Estimated by a model fitted to DFT

* rutile SnO2 (space group P42/mnm), complex of a substitutional As impurity at the O site and a substitutional Ga impurity at the Sn site: ML-HSE06 binding energy for EF = Ev + Eg/2 (positive = bound) 2.52 eV
* Si2N2O (space group Cmc21), Ca on Si's site next to Cl on N's site: ML-HSE06 binding energy for Ca_Si[0] + Cl_N[2+] ⇌ (Ca_Si-Cl_N)[2+] (positive = bound) 1.91 eV
* 3C-SiC (space group F-43m), As on C's site next to interstitial vanadium (V, which isn't a vacancy): ML-HSE06 binding energy for As_C[+] + vanadium_i[3+] ⇌ (As_C-vanadium_i)[4+] (positive = bound) -1.11 eV
* GaAs, complex of As on the Ga site and a substitutional P impurity at the Ga site: ML-HSE06 binding energy for neutral defects (positive = bound) 0.46 eV
* AlN, complex of a substitutional Ca impurity at the Al site and a substitutional Sc impurity at the Al site: surrogate HSE06 binding energy for neutral defects (positive = bound) 0.01 eV
* rhombohedral perovskite AlLaO3, complex of a substitutional P impurity at the La site and a substitutional Si impurity at the Al site: ML-estimated HSE06 binding energy for P_La[3−] + Si_Al[+] + 2 e⁻ ⇌ (P_La-Si_Al)[4−] (positive = bound) 0.74 eV
* cuprite (Cu2O), complex of a substitutional La impurity at the Cu site and a F interstitial: surrogate HSE06 binding energy for neutral defects (positive = bound) 2.43 eV
* beta-Si3N4, complex of a substitutional Ca impurity at the Si site and a vacant Si site: surrogate HSE06 binding energy for Ca_Si[−] + Va_Si[2−] ⇌ (Ca_Si-Va_Si)[3−] (positive = bound) 0.96 eV